# Output of a DFT surrogate for known or invented materials (not first-principles results)

With ML-r2SCAN+rVV10, we obtain for Pt(001)/TiSi-terminated Mn5Si3-type Ti5Si3(10−11) (remark: this method failed a lab check) an ideal work of separation of 5.3 J/m^2.

Calculations on Na(110)/N-terminated ε-Fe2N-type Ta2N(0001) with ML-r2SCAN+rVV10 (remark: this method failed a lab check) yield an ideal work of separation of 1.4 J/m^2.

Calculations on CoAl(110)/scheelite-type BaWO4(001) with ML-r2SCAN+rVV10 (remark: this method failed a lab check) yield an ideal work of separation of 0.7 J/m^2.

Calculations on Sb(0001)/δ-MoN-type MoN(10−10) with ML-r2SCAN+rVV10 (remark: this method failed a lab check) yield an ideal work of separation of 0.6 J/m^2.

Calculations on Bi(0001)/CuAl2-type Ta2B(101) with ML-r2SCAN+rVV10 (remark: this method failed a lab check) yield an ideal work of separation of 2.1 J/m^2.

With ML-r2SCAN+rVV10, we obtain for Rh(001) on TaC(110) (rock salt structure) (remark: this method failed a lab check) an ideal work of separation of 5.3 J/m^2.

Calculations on Ti(0001)/SiC(110) (zinc blende type) with ML-r2SCAN+rVV10 (remark: this method failed a lab check) yield an ideal work of separation of 4.6 J/m^2.

Calculations on Sr(001)/fluorite-type CdF2(111) with ML-r2SCAN+rVV10 (remark: this method failed a lab check) yield an ideal work of separation of 1.9 J/m^2.